# Approximate values from a learned model for possibly hypothetical materials

ML-r2SCAN run on Ti (P63/mmc), dilute Mn solute finished: ΔH_sol (elemental solute reference) = 0.1 eV
ML-HSE06 run on Tb3CoO6 (Cmc21), (110) surface, from the bulk band edges (remark: 4f levels left out) finished: valence band maximum below the vacuum level = 5.8 eV
ML-HSE06 run on tetragonal Cu2H2MgS2 (I4/mmm) finished: estimated VBM–CBM gap = 0.2 eV
ML-r2SCAN+rVV10 run on tetragonal AlKSe2 (I4/mcm) finished: electron effective mass m* = 0.3 m0
ML-r2SCAN+U and HSE06 run on trigonal GeKMg6O16 (P3) finished: electronic dielectric constant = 2.7
ML-r2SCAN run on tetragonal CoCs5Cu2F12 (I4/mcm), (100) facet finished: valence band maximum below the vacuum level = 5.1 eV
ML-r2SCAN+rVV10 with HSE06 band edges run on GeSe2 (I-42d), Al on Ge's site, in the growth that favours it most (remark: further charges may be stable) finished: defect formation energy at mid-gap = 0.0 eV
ML-HSE06 run on Ra3Ca2La2Sc10O23 (Imma) finished: electronic dielectric constant = 4.0
ML-r2SCAN and r2SCAN+rVV10 run on Ga3RhO6 (R-3) finished: electronic dielectric constant = 5.0
ML-r2SCAN+rVV10 run on Al(111)/Ca4P2O(101), fit 2 (remark: this method failed a lab check) finished: work of separation = 1.1 J/m2
ML-r2SCAN run on monoclinic Ca2MoO12Re2 (C2/c), temperature: 300 finished: isotopically pure average lattice thermal conductivity at 300 K (r2SCAN, BTE) = 1.2 W/m-K
ML-r2SCAN run on rhombohedral O6SbSr3 (R-3), neutral strontium-site vacancy (VSr), strontium-rich environment finished: E_form = 8.3 eV
ML-r2SCAN with HSE06's shift run on amorphous Te50Si46Ti4 oxide (remark: a learned potential made the glass; this method failed a lab check) finished: estimated Tauc bandgap Eg = 3.8 eV
ML-r2SCAN run on calcium in cobalt at 550 K finished: free energy of solute segregation to grain boundaries = -1.5 eV
ML-r2SCAN run on tetragonal CuIrTi6 (P4/mmm) finished: free-carrier plasma frequency = 2.9 eV
ML-r2SCAN+rVV10 run on R-3m RbLaSe2(11-20) on Ccce AuSn4(001) (remark: this method failed a lab check) finished: work of separation = 0.7 J/m2
ML-r2SCAN+rVV10 with HSE06 band edges run on CaTiO3(100)/GeAsSe(001) heterointerface finished: valence band offset Ev(CaTiO3) − Ev(GeAsSe) = -1.3 eV
ML-r2SCAN run on niobium in iridium at 700 K finished: free energy of solute segregation to grain boundaries = -0.3 eV
ML-r2SCAN run on cubic C3ClCsF9Y (P213) finished: electron effective mass m* = 11 m0
ML-HSE06 + spin-orbit coupling run on Al0.1875Ga0.8125As0.4375P0.5625/Al0.75Ga0.25As0.6875Sb0.3125 on InP(001) (remark: this method failed a lab check) finished: valence band offset Ev(Al0.1875Ga0.8125As0.4375P0.5625) − Ev(Al0.75Ga0.25As0.6875Sb0.3125) = 0.0 eV
ML-r2SCAN+rVV10 run on monoclinic Ca2K3Te6U (C2/m) finished: ΔHf = -1.4 eV atom⁻¹
ML-r2SCAN+rVV10 run on amorphous Pb12Sb9S49Te30 (remark: a learned potential made the glass) finished: Young's modulus E = 20 GPa
ML-r2SCAN+rVV10 run on LaLuO3(100)/rhombohedral MoS2(0001) (remark: this method failed a lab check) finished: work of separation = 0.4 J/m2
ML-r2SCAN with HSE06 band edges run on monoclinic Lu2O11Ti4 (C2/c), titanium antisite on the lutetium site (TiLu) (remark: further charges may be stable) finished: charge-state transition level (+/0) referenced to the VBM = 3.8 eV